Rough figures, taken from calculations and perturbed at random

| formula | case | method | remark | result |
|---|---|---|---|---|
| CuAu-type In0.5Ga0.5As | complex of a substitutional sulfur impurity at the arsenic site and a substitutional zinc impurity at the gallium site, ordered alloy structure | approximate HSE | - | Eb (S_As^{•} + Zn_Ga′ ⇌ (S_As-Zn_Ga)^{×}, > 0 is attractive) 0.35 eV |
| aluminum nitride | complex of a substitutional germanium impurity at the aluminum site and a substitutional zinc impurity at the aluminum site | approximate HSE | - | Eb (Fermi energy at the conduction band edge, > 0 is attractive) 0.12 eV |
| bixbyite indium(III) oxide | complex of a substitutional carbon impurity at the oxygen site and a substitutional nitrogen impurity at the oxygen site | approximate HSE | the host may rearrange around C_O(+4) | Eb (C_O^{••••} + N_O′ ⇌ (C_O-N_O)^{•••}, > 0 is attractive) 3.96 eV |
| gallium arsenide | complex of an arsenic-on-gallium antisite defect and a substitutional tellurium impurity at the arsenic site | approximate HSE | - | Eb (As_Ga^{×} + Te_As^{•} + e⁻ ⇌ (As_Ga-Te_As)^{×}, > 0 is attractive) 0.25 eV |